Machine-learning estimates for materials that may not exist (not first-principles results):

We ran ML-DFT-r2SCAN on Zn5CrTa6 (#65) and found that its ρ0λ product is 27.7 ×10⁻¹⁶ Ω m². We ran ML-DFT-r2SCAN on SiAu6Zn5 (#65) and found that its ρ0λ product is 11.7 ×10⁻¹⁶ Ω m². When Bi3Ca7 (#65) is calculated with ML-r2SCAN+rVV10, the ρ0λ product is 95 ×10⁻¹⁶ Ω m². We ran ML-r2SCAN+rVV10 on BiP2 (#12) and found that its ρ0λ product is 64.2 ×10⁻¹⁶ Ω m². We ran ML-DFT-r2SCAN on NiAu5 (C2/m) and found that its ρ0λ product is 11.7 ×10⁻¹⁶ Ω m². When Mg7Ca6Ba2 (#63) is calculated with ML-DFT-r2SCAN, the ρ0λ product is 24.7 ×10⁻¹⁶ Ω m². When Ca9AlZn11 (C2) is calculated with ML-DFT-r2SCAN, the ρ0λ product is 23.5 ×10⁻¹⁶ Ω m². We ran ML-DFT-r2SCAN on Rh6CrZn (#12) and found that its ρ0λ product is 13.8 ×10⁻¹⁶ Ω m². We ran ML-DFT-r2SCAN on Ni3IrP2 (#72) and found that its ρ0λ product is 15.0 ×10⁻¹⁶ Ω m². We ran ML-DFT-r2SCAN on Hf3Ag7Te3Pd18 (#65) and found that its ρ0λ product is 25.6 ×10⁻¹⁶ Ω m². We ran ML-DFT-r2SCAN on Y2CrIrO10 (Pmmn) and found that its ρ0λ product is 171 ×10⁻¹⁶ Ω m². When TiTaHf6As8 (#75) is calculated with ML-DFT-r2SCAN, the ρ0λ product is 18.5 ×10⁻¹⁶ Ω m².